Output of a DFT surrogate for known or invented materials.

With ML-r2SCAN meta-GGA, we obtain for a (0001) slab of Rh6Pt3Cr [#166] a WF of 5.29 eV. Calculations on Si16Sb27Se25S32 glass (at.%) with ML-r2SCAN+D3 (remark: a learned potential made the glass) yield an energy of formation of -0.35 eV/atom. Calculations on an amorphous SiO2/HfO2 stack with an oxide layer whose cations are 75% mercury and 25% magnesium with ML-r2SCAN meta-GGA (remark: a learned potential made the glass; this method failed a lab check; the HfO2 is largely crystalline) yield a threshold-voltage change (ΔV_TH) of -0.699 V. Calculations on Zn0.1875Cd0.8125Se/In0.5Al0.5Sb on In0.625Al0.375As(001) with ML-HSE06+SOC (remark: this method failed a lab check) yield a ΔE_v (Zn0.1875Cd0.8125Se relative to In0.5Al0.5Sb) of -1.57 eV. With ML-r2SCAN+U+rVV10, we obtain for CuMn2AlO6 [C2/m] a formation energy of -2.03 eV/atom. Calculations on SrCuSbSeS2 [#31] with ML-r2SCAN+rVV10 (remark: without LO-TO splitting) yield a highest-frequency Γ mode without LO–TO splitting of 314 cm-1. With ML-r2SCAN with HSE06 band edges, we obtain for a Ta_Zr center in BaZr2F10 [#15] (remark: further charges may be stable) a donor level (1+/0) above E_v of 6.47 eV. With ML-r2SCAN meta-GGA, we obtain for a (116) slab of CdAl2SiP4 [#121] a VBM depth below vacuum of 5.75 eV. Calculations on interstitial Te in LiCaLaTeO6 [Pc] (in the growth that favours it most) with ML-r2SCAN with HSE06 band edges (remark: further charges may be stable) yield a ΔH_f (E_F = E_VBM + E_g/2) of 5.39 eV. Calculations on the (10-1) surface of BaY2O4 [P21] with an ML model of the study of adsorption in HSE06+D4 (starting from r2SCAN's structures) yield a F* adsorption energy ΔE_ads (hybrid DFT, HSE06+D4) of 0.23 eV. With ML-r2SCAN+rVV10, with HSE06's ε∞, we obtain for Mg28Mn7GeTe35S2 [#9] an ε_s of 8.0. Calculations on a two-layer LaOI slab with ML-r2SCAN+rVV10 (remark: this method failed a lab check) yield a work of adhesion (W_ad) of 0.257 J/m^2. Calculations on amorphous Ni27Ga21Te52 with ML-r2SCAN meta-GGA (remark: a learned potential made the glass) yield a total dielectric constant (electronic + ionic) of 18.6. With ML-r2SCAN+rVV10, we obtain for the (001) surface of NH4I3 [Pnma] a VBM depth below vacuum of 5.76 eV. With ML-HSE06 hybrid DFT, we obtain for the (10-14) surface of KGdSe2 [R-3m] (from the bulk band edges) a VBM depth below vacuum of 5.22 eV. Calculations on Sr2BeO3 [#15] with ML-r2SCAN+rVV10, quasi-harmonic to first order yield a r2SCAN-calculated average linear thermal expansivity at T = 300 K of 12.2 ppm/°C. Calculations on the interface between TaCr2 and Si (111), with interfacial C with ML-r2SCAN with HSE06 band edges (remark: this method failed a lab check) yield an n-type Schottky barrier height of 0.53 eV. With ML-r2SCAN+rVV10, we obtain for Mg (0001)/rock salt-type LiCl (110) (remark: this method failed a lab check) a separation work of 0.28 J/m^2. Calculations on the (310) surface of LiAuSb [F-43m] with ML-r2SCAN meta-GGA yield an E_surf of 0.57 J/m^2. With ML-r2SCAN meta-GGA, we obtain for La0.57Si0.33Al0.1O0.92N0.5 glass (remark: a learned potential made the glass) an energy of formation of -2.68 eV/atom. With ML-r2SCAN meta-GGA, we obtain for Tb6Al16Zn3Sb3 [#44] (remark: 4f levels left out) an estimated bandgap of 0.00 eV. With ML-r2SCANh, we obtain for Ba3Sc6Ga14O33 [#160] (remark: without LO-TO splitting) a highest-frequency Γ mode without LO–TO splitting of 790 cm-1. Calculations on V on Sc's site in Y3ScO6 [R-3] (in the growth that favours it most) with ML-r2SCAN with HSE06 band edges (remark: further charges may be stable) yield a ΔH_f (E_F = E_VBM + E_g/2) of 0.20 eV. With ML-r2SCAN+rVV10 with HSE06 band edges, we obtain for TiN (001)/wurtzite-type GaN (10−10) an n-type Schottky barrier height of 0.82 eV. With ML-r2SCAN meta-GGA, we obtain for K2Li14Pb3O14 [Immm] (remark: without LO-TO splitting) a highest-frequency Γ mode without LO–TO splitting of 670 cm-1. With ML-r2SCAN+rVV10, we obtain for C12H11ClN4O2La [C2/m] an effective mass of electrons of 8.3 m0. With an ML model of a dielectric-dependent hybrid+SOC, we obtain for SrSn0.25Ti0.75O3/SrTiO3 on LaInO3(001) (remark: this method failed a lab check) a ΔE_c (SrTiO3 relative to SrSn0.25Ti0.75O3) of -0.09 eV. Calculations on BaMgS2 [Pnma] with ML-r2SCAN and r2SCAN+rVV10 yield an ε_s of 12.3. Calculations on Li2LaNpO2Te2 [#99] (temperature: 300) with ML-r2SCAN meta-GGA yield a r2SCAN-BTE orientationally averaged lattice thermal conductivity at 300 K in the isotopically pure limit of 4.1 W m-1 K-1. With ML-r2SCAN meta-GGA, we obtain for a (01-13) slab of Mg2NiAsP2 [#156] a WF of 4.40 eV. Calculations on In2O3–SiO2–GeO2 glass (73.9 mol% In2O3, 19.1 mol% SiO2, 7 mol% GeO2) with ML-r2SCAN with HSE06's shift (remark: a learned potential made the glass; this method failed a lab check) yield an estimated Tauc gap energy E_T of 2.34 eV. With ML-r2SCAN+U+rVV10, we obtain for SiSn2(SrO3)2 [C2/m] (at 300 K) a phonon thermal conductivity of the isotopically pure crystal of 2.72 W m-1 K-1.